Output of a DFT surrogate (not first-principles results)

Task: estimate the ML-DD-RSH-CAM result for Zn on S's site in SrZn3S4 (I-42m) (remark: further charges may be stable).
Answer: (0/1+) defect level above the top of the valence band 2.6 eV

Task: estimate the ML-r²SCAN result for In<sub>4</sub>Pd<sub>2</sub>Pt<sub>3</sub> (C2/m).
Answer: bulk modulus 145 GPa

Task: estimate the ML-r²SCAN+rVV10 with HSE06 band edges result for Pd(100) on Cu<sub>2</sub>CdGeTe<sub>4</sub>(001) (remark: this method failed a lab check).
Answer: electron injection barrier 0.3 eV

Q: What does ML-r²SCAN with HSE06's shift give for a-Sb<sub>9</sub>Zr<sub>11</sub>Se<sub>80</sub> (remark: a learned potential made the glass; this method failed a lab check)?
A: The estimated Tauc bandgap E<sub>g</sub> is 1.3 eV.

Task: estimate the ML model of the study of adsorption in HSE06+D4 (starting from r²SCAN's structures) result for the (100) facet of Mn<sub>2</sub>GaCo<sub>12</sub>Ni<sub>2</sub>SnGe<sub>2</sub> (P1).
Answer: E<sub>ads</sub>(S) from HSE06+D4 -2.4 eV

Q: What does ML-r²SCAN give for amorphous Te60La29Ti11 oxide (remark: a learned potential made the glass)?
A: The energy of formation is -2.2 eV per atom.

Q: What does ML-HSE06 give for HfPN<sub>3</sub> (C2/c)?
A: The high-frequency dielectric constant is 5.8.

Q: What does ML-r²SCAN give for the (0001) facet of RbSn (P6<sub>3</sub>/mmc)?
A: The valence band maximum below the vacuum level is 2.1 eV.